Ge0.01Si0.99O2: ML-estimated volume per atom = 13.1 Å³
Hf3Al2SN8: ML-estimated Poisson's ratio = 0.34
AgAlCl4: ML-estimated characteristic Debye temperature = 150 K
Cu3NbS3.95Se0.05 (P-43m, #215): ML-estimated coefficient of thermal conductivity = 3.86 W/mK
RbTb2LiSe4: ML-estimated highest Γ-point phonon frequency = 255 cm⁻¹
AgPb2F5: ML-estimated enthalpy of formation = -2.00 eV/atom
NdAuSb2: ML-estimated coefficient of thermal conductivity = 32.7 W/mK
Nd2HfSi2O9: ML-estimated band gap energy = 6.4 electron volts
Zn2SiK2O5 (Imm2): ML-estimated enthalpy of formation = -2.33 eV/atom
ZrCoPb: ML-estimated coefficient of thermal conductivity = 2.37 W/mK
In0.82As1.18S0.3: ML-estimated band gap energy = 1.6 electron volts
Li8Sb21As19Fe4S68 [P1, #1]: ML-estimated band gap energy = 1.8 electron volts